At the ML-DFT-r2SCAN level, tetragonal NbO25Ta9 (I-4) shows an α_el of 59.7 Å³ per formula unit.
At the ML-DFT-HSE06 level, hexagonal neodymium hydroxide (P63/m) shows an α_el of 6.46 Å³ per formula unit.
At the ML-DFT-r2SCAN level, trigonal erbium oxysulfide (P-3m1) shows an α_el of 10.6 Å³ per formula unit.
According to ML-DFT-HSE06, orthorhombic AlBa2Se5Y (Cmc21) has an α_el of 37.0 Å³ per formula unit.
At the ML-r2SCAN and r2SCAN+rVV10 level, tetragonal Br4Cs2Ru (P4/mmm) shows an α_el of 26.4 Å³ per formula unit.
According to ML-r2SCAN and r2SCAN+rVV10, hexagonal GeLa3RhSe7 (P63) has an α_el of 57.0 Å³ per formula unit.
According to ML-DFT-HSE06, SrMn2SnO6 (P1) has an α_el of 16.8 Å³ per formula unit.
According to ML-DFT-HSE06, hexagonal GaO7SrYZn3 (P63mc) has an α_el of 19.1 Å³ per formula unit.